# Values estimated by a neural network for known or invented materials (not first-principles results)

When BaY2S4 (Pnma) is calculated with ML-r²SCAN, the mean energy of the longitudinal polar phonons is 38 meV.
When Ca3Co4Hg3O12 (P-6m2) is calculated with ML-r²SCAN, the mean energy of the longitudinal polar phonons is 48 meV.
When NaTbSe$_{2}$ (#166) is calculated with ML-r²SCAN+rVV10 and r²SCAN, the mean energy of the longitudinal polar phonons is 27 meV.
We ran ML-r²SCAN on Sc$_{7}$NbSi$_{2}$Ge$_{2}$O$_{21}$ (#2) and found that its mean energy of the longitudinal polar phonons is 76 meV.
When CaAu$_{2}$(SO$_{4}$)$_{4}$ (#12) is calculated with ML-r²SCAN, the mean energy of the longitudinal polar phonons is 56 meV.
We ran ML-r²SCAN on Mg$_{4}$AlAg$_{2}$BSe$_{8}$ (#4) and found that its mean energy of the longitudinal polar phonons is 34 meV.
When Ba$_{3}$Si$_{2}$P$_{4}$ (#14) is calculated with ML-r²SCAN, the mean energy of the longitudinal polar phonons is 27 meV.
We ran ML-r²SCAN+rVV10 and r²SCAN on SrSc$_{2}$Ge$_{2}$Te$_{7}$Se$_{2}$ (#2) and found that its mean energy of the longitudinal polar phonons is 19 meV.
We ran ML-r²SCAN on Rb$_{3}$Tl$_{3}$W$_{2}$O$_{9}$ (#147) and found that its mean energy of the longitudinal polar phonons is 29 meV.
We ran ML-r²SCAN on Sr$_{4}$Hf$_{3}$SnO$_{12}$ (#2) and found that its mean energy of the longitudinal polar phonons is 68 meV.
When BiIn2Se4 (P4/nnc) is calculated with ML-r²SCAN+rVV10 and r²SCAN, the mean energy of the longitudinal polar phonons is 19 meV.
We ran ML-r²SCAN+rVV10 and r²SCAN on SmSI (#166) and found that its mean energy of the longitudinal polar phonons is 25 meV.
When Bi(SO$_{3}$)Cl (#19) is calculated with ML-r²SCAN, the mean energy of the longitudinal polar phonons is 35 meV.
We ran ML-r²SCAN+rVV10 and r²SCAN on AsI$_{3}$ (arsenic triiodide) (#6) and found that its mean energy of the longitudinal polar phonons is 16 meV.
We ran ML-r²SCAN on KSrGe3SF10 (P3) and found that its mean energy of the longitudinal polar phonons is 32 meV.
When Na8Mo6W2S21O7 (P21/c) is calculated with ML-r²SCAN, the mean energy of the longitudinal polar phonons is 31 meV.
When Ba$_{2}$Th$_{7}$Nb$_{2}$Sb$_{6}$F$_{24}$ (#38) is calculated with ML-r²SCAN, the mean energy of the longitudinal polar phonons is 34 meV.
We ran ML-r²SCAN on C$_{30}$H$_{24}$CoN$_{4}$O$_{8}$ (#2) and found that its mean energy of the longitudinal polar phonons is 53 meV.
When Sr$_{2}$C$_{3}$O$_{8}$ (#12) is calculated with ML-r²SCAN, the mean energy of the longitudinal polar phonons is 45 meV.
We ran ML-r²SCAN+rVV10 and r²SCAN on Ag₂MgSiTe₄ (I4̄2m, #121) and found that its mean energy of the longitudinal polar phonons is 27 meV.
When NaTaBr$_{6}$ (#148) is calculated with ML-r²SCAN+rVV10 and r²SCAN, the mean energy of the longitudinal polar phonons is 27 meV.
When double perovskite Sr$_{2}$NdTaO$_{6}$ is calculated with ML-r²SCAN, the mean energy of the longitudinal polar phonons is 66 meV.
We ran ML-r²SCAN on CaSc3GaO7 (Pnma) and found that its mean energy of the longitudinal polar phonons is 72 meV.
We ran ML-r²SCAN on K2TiF6 (P63mc) and found that its mean energy of the longitudinal polar phonons is 39 meV.